Calculated results with some random noise added

crystal & symmetry & system & theory & remark & result \\
\hline
2H-WSe2 & P63/mmc & Cl on Se's site next to a vacancy of Se & approximate HSE06 & - & binding energy (positive if they attract) (Fermi level at the valence band's top) 0.01 eV \\
β-carborundum & - & boron-boron pair (BSi–BSi) & approximate HSE06 & - & binding energy (positive if they attract) (Fermi level at mid-gap) -0.66 eV \\
hexagonal gallium mononitride & - & cadmium-calcium pair (CdGa–CaGa) & approximate HSE06 & - & transition level above valence band (-1/-2) 1.35 eV \\
diamond cubic elemental silicon & - & boron-gold pair (BSi–AuSi) & approximate HSE06 & - & binding energy (positive if they attract) (Au_Si(+1) + B_Si(-1) → Au_Si–B_Si(0)) 0.52 eV \\
cuprite red copper oxide & - & nitrogen-chlorine pair (NO–ClO) & approximate HSE06 & Cl_O–N_O can rearrange into a lower defect & binding energy (positive if they attract) (Fermi level at the valence band's top) 0.6 eV \\
bixbyite diindium trioxide & - & vacancy-hafnium pair (VO–HfIn) & approximate HSE06 & - & binding energy (positive if they attract) (between neutral defects) -0.43 eV \\
α-quartz germanium(IV) oxide & P3$_{1}$21, no. 152 & nitrogen-fluorine pair (NO–FO) & approximate HSE06 & the host may rearrange around F_O–N_O(+3); F_O–N_O(+3) may not be converged; F_O–N_O(+1) has rearranged away from the named sites & transition level above valence band (+3/+1) 0.78 eV \\
HfSiO$_{4}$ (hafnium(IV) silicate) & I4$_{1}$/amd, no. 141 & hydrogen-yttrium pair ($\mathrm{H_{i}}$–$\mathrm{Y_{Hf}}$) & approximate HSE06 & - & transition level above valence band (+1/0) -0.1 eV \\
h-boron nitride & - & magnesium-carbon pair (MgB–CB) & approximate HSE06 & C_B–Mg_B(-2) has rearranged away from the named sites & binding energy (positive if they attract) (Fermi level at the conduction band's bottom) 1.26 eV \\
Ru & P63/mmc & Pd migration by the vacancy mechanism, hcp, on Ru's site, paired with a vacancy of Ru & approximate r²SCAN & - & migration barrier (in all three dimensions) 2.49 eV \\
ordered Hf$_{0.5}$Zr$_{0.5}$O$_{2}$ & Pc, no. 7 & tungsten-magnesium pair (WHf–MgHf), an ordered alloy & approximate HSE06 & the host may rearrange around Mg_Hf–W_Hf(+3); the host may rearrange around Mg_Hf(+1); a lower state of Mg_Hf(+1) may be missing & binding energy (positive if they attract) (Mg_Hf(+1) + W_Hf(+2) → Mg_Hf–W_Hf(+3)) 0.16 eV \\
monoclinic hafnium(IV) oxide & - & copper-barium pair ($\mathrm{Cu_{i}}$–$\mathrm{Ba_{Hf}}$) & approximate HSE06 & Ba_Hf–Cu_i(+3) may not be converged; the host may rearrange around Ba_Hf–Cu_i(+3); the host may rearrange around Ba_Hf(+1); a lower state of Ba_Hf(+1) may be missing & binding energy (positive if they attract) (Ba_Hf(+1) + Cu_i(+2) → Ba_Hf–Cu_i(+3)) 0.19 eV \\
sapphire (aluminum(III) oxide) & - & nitrogen-nitrogen pair (NO–NO) & approximate HSE06 & - & binding energy (positive if they attract) (N_O(0) + N_O(0) → N_O–N_O(0)) 0.88 eV \\
β-trisilicon tetranitride & - & hafnium-boron pair (HfSi–BSi) & approximate HSE06 & some electrons of B_Si–Hf_Si(-2) may be the host's own; some electrons of B_Si–Hf_Si(-3) may be the host's own & transition level above valence band (-2/-3) 5.4 eV \\
antiferrodistortive strontium titanium trioxide & - & vacancy-fluorine pair (VO–FO) & approximate HSE06 & sensitive to the host's soft mode; the perfect host can distort, which the reference lacks & binding energy (positive if they attract) (F_O(+1) + v_O(+2) → F_O–v_O(+3)) -0.08 eV \\
m-zirconium(IV) oxide & - & lanthanum-carbon pair (LaZr–CO) & approximate HSE06 & - & binding energy (positive if they attract) (between neutral defects) 3.1 eV \\